Estimated by a model fitted to DFT

With surrogate r²SCAN+rVV10, we obtain for hexagonal ZnS(0001)A [4H polytype] covered by A15 Nb$_{3}$Au(111) (remark: this method failed a lab check: work of separation) an ideal work of separation of 2.62 J/m2.
With surrogate r²SCAN+rVV10, we obtain for Sr(001) on top of HfGeO$_{4}$(001) (scheelite type) (remark: this method failed a lab check: a work of adhesion's change between two substrates) an ideal work of separation of 2.23 J/m2.
Calculations on I4/m Ta4N5(100) on P63/mmc Os(10-10) with surrogate r²SCAN+rVV10 yield an ideal work of separation of 3.71 J/m2.
With surrogate r²SCAN+rVV10, we obtain for bcc Cr(110) covered by hexagonal AlB$_{2}$(10$\bar{1}$1) an ideal work of separation of 4.43 J/m2.
With surrogate r²SCAN+rVV10, we obtain for Nb(110) on Pt-ended PtCoO2(0001) (delafossite structure) (remark: this method has passed no lab check, and failed one on pairs that react) an ideal work of separation of 6.67 J/m2.
Calculations on Fm-3m PtSn2(111) on P41212 Ti5Si4(100) with surrogate r²SCAN+rVV10 yield an ideal work of separation of 2.1 J/m2.
Calculations on P-6m2 ZrTe(10-10) on P4/mmm CoPt(001) with surrogate r²SCAN+rVV10 yield an ideal work of separation of 2.21 J/m2.
Calculations on trigonal AlPO$_{4}$(10$\bar{1}$0) covered by delafossite PtCoO$_{2}$(0001) with surrogate r²SCAN+rVV10 (remark: this method failed a lab check: work of separation) yield an ideal work of separation of 1.68 J/m2.
With surrogate r²SCAN+rVV10, we obtain for orthorhombic GeS(100) covered by kagome CoSn(0001) (remark: this method failed a lab check: work of separation) an ideal work of separation of 1.66 J/m2.
With surrogate r²SCAN+rVV10, we obtain for tetragonal MgAs$_{4}$(100) covered by tetragonal Cu$_{2}$CdSnS$_{4}$(001) an ideal work of separation of 0.71 J/m2.
With surrogate r²SCAN+rVV10, we obtain for perovskite Ti$_{3}$AlC(100) covered by tetragonal ZrS(001) an ideal work of separation of 2.34 J/m2.
Calculations on P63/mmc Pt2Si3(10-10) on Cmc21 SrBi2Ta2O9(100) with surrogate r²SCAN+rVV10 (remark: this method failed a lab check: work of separation) yield an ideal work of separation of 1.59 J/m2.